Sm2ThTe5 in Pnma, No. 62 | ML-r2SCAN | shear modulus: 27 GPa
Al27.3Hf5.7Ti4.9O62.1 glass | ML-r2SCAN (remark: a learned potential made the glass) | static dielectric constant: 12
cubic PdCu3 (100)/rhombohedral CuCrO2 (1-102) stack | ML-r2SCAN+rVV10 (remark: this method failed a lab check) | W_sep: 1.7 J/m^2
CaAgAs in I-43m | ML-r2SCAN+rVV10 | E_form: -0.8 eV per atom
Fe2Co3NiB6 in P1, No. 1 | ML-r2SCAN | bulk elastic modulus: 277 GPa
(Pm,Ta)O_x-inserted amorphous SiO2/HfO2 (inserted cations: 75% Pm, 25% Ta) | ML-r2SCAN (remark: a learned potential made the glass; this method failed a lab check; the HfO2 is largely crystalline) | threshold voltage shift ΔV_th: -0.40 V
Fr15RbSn8Br12F36 in Pmm2, No. 25 | ML-r2SCAN | shear modulus: 6 GPa
Ca2Mg2GeSi in P4mm, No. 99, point defect Li_Mg | ML-HSE06 (remark: further charges may be stable) | acceptor ionization energy (0/-1): 0.0 eV
Cs3GaSe3 in C2/m, No. 12, Se_Cs–Cs_Se double antisite, charge: 0 | ML-r2SCAN+rVV10 | total energy change on exchanging the positions of two nearby atoms: 3.1 eV
Dy2FeCo3 in R-3m, No. 166 | ML-r2SCAN | bulk elastic modulus: 110 GPa
cubic K2PtCl6 (111)/hexagonal MoSe2 (0001) stack | ML-r2SCAN+rVV10 (remark: this method failed a lab check) | W_sep: 0.3 J/m^2
ordered Ca0.5Sr0.5O in P63, No. 173 | ML-r2SCAN | κ_L (avg., isotopically pure, 300 K, r2SCAN-BTE): 6 W m-1 K-1